Calculated results with some random noise added

- baddeleyite-type hafnium dioxide, Ca-Sn pair (Ca_Hf–Sn_Hf): approximate HSE (remark: the host may rearrange around Ca_Hf–Sn_Hf(0); the host may rearrange around Ca_Hf(0)) binding energy of the complex for (Ca_Hf-Sn_Hf)^0 from Ca_Hf^0 + Sn_Hf^0 (positive = bound) 0.27 eV